Calculated results with some random noise added

{"formula": "hexagonal GaN", "case": "substitutional C on the N sublattice next to Mg at a Ga site", "xc": "approximate HSE06", "remark": "the host may rearrange around C_N(+3)", "fixed-charge binding energy (q = +2) [eV]": 2.49}
{"formula": "4H-SiC", "case": "Cl occupying one C site and B at a site normally held by C side by side", "xc": "approximate HSE06", "defect-pair binding energy for B_C(-1) + Cl_C(+1) → B_C–Cl_C(0) [eV]": 1.17}
{"formula": "HfO2", "case": "interstitially diffusing Na, q = +1, polar orthorhombic", "xc": "approximate r2SCAN", "remark": "2 of the search's elastic bands or relaxations gave no result, which could hide a lower path", "migration energy (along [0 0 1]) [eV]": 2.1}
{"formula": "α-Al2O3", "case": "Ca replacing an Al atom next to a missing Al atom", "xc": "approximate HSE06", "remark": "Ca_Al–v_Al(0) can rearrange into a lower defect; Ca_Al–v_Al can rearrange into a lower defect; the host may rearrange around v_Al(+1); v_Al can rearrange into a lower defect", "fixed-charge binding energy (q = 0) [eV]": 1.52}
{"formula": "HfZrO4", "sg": "Pc", "case": "complex of gallium in place of one hafnium atom and a vacant oxygen site, an ordered alloy", "xc": "approximate HSE06", "binding energy of the complex formed via Ga_Hf(-1) + v_O(-1) → Ga_Hf–v_O(-2) [eV]": 0.92}
{"formula": "silicon", "case": "Ge on Si's site next to interstitial N", "xc": "approximate HSE06", "location of ε(0/-1) above the valence band edge [eV]": 1.47}